# A fitted model's guesses for real and hypothetical materials (not first-principles results)

At the ML-r²SCAN+rVV10 with HSE06 band edges level, the Rh(100)/single-layer BiOCl junction (remark: this method failed a lab check) shows an electron barrier height of -0.2 eV.

At the ML-r²SCAN+rVV10 with HSE06 band edges level, the Os(0001)/single-layer PbI2 junction (remark: this method failed a lab check) shows an electron barrier height of 0.2 eV.

According to ML-r²SCAN+rVV10 with HSE06 band edges, the HfSiS/single-layer ZrNCl junction (remark: this method failed a lab check) has an electron barrier height of 0.3 eV.

According to ML-r²SCAN+rVV10 with HSE06 band edges, monolayer SnO on Ir(111) (remark: this method failed a lab check) has an electron barrier height of 1.7 eV.

At the ML-r²SCAN+rVV10 with HSE06 band edges level, the Co(10-10)/single-layer SnO junction (remark: this method failed a lab check) shows an electron barrier height of 1.8 eV.

At the ML-r²SCAN+rVV10 with HSE06 band edges level, the ZrTe2/single-layer BiOBr junction (remark: this method failed a lab check) shows an electron barrier height of 0.1 eV.

At the ML-r²SCAN+rVV10 with HSE06 band edges level, the As(01-12)/single-layer α-In2Se3 (octahedral In down) junction (remark: this method failed a lab check) shows an electron barrier height of -0.3 eV.

At the ML-r²SCAN+rVV10 with HSE06 band edges level, the In(101)/single-layer PdSe2 junction (remark: this method failed a lab check) shows an electron barrier height of 0.6 eV.

According to ML-r²SCAN+rVV10 with HSE06 band edges, the IrTe2/single-layer WSe2 junction (remark: this method failed a lab check) has an electron barrier height of 1.2 eV.

According to ML-r²SCAN+rVV10 with HSE06 band edges, monolayer GeS on PtTe2 (remark: this method failed a lab check) has an electron barrier height of 1.2 eV.

At the ML-r²SCAN+rVV10 with HSE06 band edges level, the ZrSiSe/single-layer phosphorene junction (remark: this method failed a lab check) shows an electron barrier height of 0.9 eV.

According to ML-r²SCAN+rVV10 with HSE06 band edges, the TaN(110)/single-layer WSi2N4 junction (remark: this method failed a lab check) has an electron barrier height of 0.5 eV.

According to ML-r²SCAN+rVV10 with HSE06 band edges, monolayer WSSe (S side down) on Rh(100) (remark: this method failed a lab check) has an electron barrier height of 0.8 eV.

According to ML-r²SCAN+rVV10 with HSE06 band edges, the Ti(0001)/single-layer SnS2 junction (remark: this method failed a lab check) has an electron barrier height of 1.1 eV.

At the ML-r²SCAN+rVV10 with HSE06 band edges level, the Pd(111)/single-layer PtS2 junction (remark: this method failed a lab check) shows an electron barrier height of 1.3 eV.

At the ML-r²SCAN+rVV10 with HSE06 band edges level, the PdBi2/single-layer WSSe (S side down) junction (remark: this method failed a lab check) shows an electron barrier height of 0.3 eV.

At the ML-r²SCAN+rVV10 with HSE06 band edges level, monolayer GaS on Rh(110) (remark: this method failed a lab check) shows an electron barrier height of 1.0 eV.

At the ML-r²SCAN+rVV10 with HSE06 band edges level, the HfTe2/single-layer GaS junction (remark: this method failed a lab check) shows an electron barrier height of 1.3 eV.

At the ML-r²SCAN+rVV10 with HSE06 band edges level, monolayer GaTe on Ta(100) (remark: this method failed a lab check) shows an electron barrier height of 1.2 eV.

According to ML-r²SCAN+rVV10 with HSE06 band edges, the Nb2CS2/single-layer phosphorene junction (remark: this method failed a lab check) has an electron barrier height of 1.3 eV.

According to ML-r²SCAN+rVV10 with HSE06 band edges, the TiN(100)/single-layer PtSe2 junction (remark: this method failed a lab check) has an electron barrier height of 0.5 eV.

According to ML-r²SCAN+rVV10 with HSE06 band edges, monolayer ZrNCl on Fe(110) (remark: this method failed a lab check) has an electron barrier height of 0.1 eV.

According to ML-r²SCAN+rVV10 with HSE06 band edges, the NbC(100)/single-layer MoSi2N4 junction (remark: this method failed a lab check) has an electron barrier height of 0.0 eV.

At the ML-r²SCAN+rVV10 with HSE06 band edges level, the PdTe2/single-layer MoSi2N4 junction (remark: this method failed a lab check) shows an electron barrier height of 1.1 eV.